Provenance: each value below was estimated by a machine-learned model emulating the named method, and none was calculated or measured. Some random noise has been added.

Next is the iron interstitial at the interface that SiGe(110) forms with CoSi (remark: an idealized interface), where ML-estimated DFT-r2SCAN puts the interfacial segregation energy at -3.2 eV.
Note that the ML-estimated DFT-r2SCAN segregation energy (best interface site versus semiconductor bulk, negative values favour pile-up) for the aluminum-on-Si substitution located at the SiGe(001)/a-Dy₂O₃ boundary (remark: an idealized interface; a learned potential made the glass) is -0.9 eV.
For the best-site segregation energy (interface minus semiconductor interior) for a substitutional tellurium atom at the Gd/Si(001) interface (remark: an idealized interface), the ML-estimated DFT-r2SCAN value is -3.75 eV.
Our ML-estimated DFT-r2SCAN estimate of the interfacial dopant segregation energy for an interstitial sulfur atom at the Si(111) face beneath a layer of V₃Ge (remark: an idealized interface) is -1.6 eV.
The ML-estimated DFT-r2SCAN data give the segregation energy for iron at an interstitial site placed at the V₄As₃-on-Si(111) interface (remark: an idealized interface) as -2.3 eV.
Note that the ML-estimated DFT-r2SCAN segregation energy per dopant atom for an interface between a-Hf₂La₂O₇ and Si(001) containing beryllium at a site normally held by Si (remark: an idealized interface; a learned potential made the glass) is -1.1 eV.
For germanium substituting for Si at the interface that Si(111) forms with Zn (remark: an idealized interface), the ML-estimated DFT-r2SCAN interface segregation energy (lowest-energy interface site minus semiconductor bulk site) is -0.4 eV.
System: hydrogen at an interstitial site sitting between the ScPt₃ (relaxed from COD 1523300) film and the Si(111) surface (remark: an idealized interface); functional: ML-estimated DFT-r2SCAN; segregation energy (minimum dopant energy over interface sites minus its energy within the semiconductor): -1.04 eV.
